Surrogate-model predictions

Formula; Theory; Remark; Ideal work of separation [J m⁻²]
La(111) on MgB-ended MgB2(10−14) (aluminium diboride structure); surrogate r²SCAN+rVV10; this method has passed no lab check, and failed one on pairs that react; 2.68